Estimates, from a fitted model

Columns: ML-estimated heat of formation [eV per atom]; ML-estimated average volume per atom [Å³]
Pu$_3$C is -0.32 20.3
Nb3.76Pu0.24As3 is -0.67 17.94
PoO$_{1.99}$S$_{0.01}$ is -1.07 14.54
Pu$_7$Ga$_{10}$ is -0.59 21.3
ThAg is -0.16 25.2
Gd2UO2 is -2.53 18.32
Th3Ta5Bi12As4 is -0.42 25.7
PuCrO$_5$ is -2.52 15.47
SrThS3 is -2.32 25.8
Gd$_2$Pa$_3$Cr$_3$O$_{15}$ is -3.34 12.82
PoBr$_2$ is -0.45 34.0
Tb$_3$U$_2$Fe$_4$Si$_7$ is -0.68 17.10
ZrU$_2$ [P6$_3$/mmc, #194] is -0.09 21.7
USO$_5$ is -2.40 14.90
Ni(PaO$_3$)$_2$ is -3.25 12.89
Li2U2O7 is -3.07 12.61
PoS2 is -0.05 25.9
Li$_2$Th is 0.01 23.8
NpYb$_4$ is -0.04 36.6
ThSc$_2$ [Fd-3m, #227] is -0.07 27.3
Th$_2$O$_3$ is -3.73 15.88
U$_3$Ge$_5$ is -0.46 20.6
U$_{1.07}$Ti$_{1.93}$O$_6$ is -3.46 12.43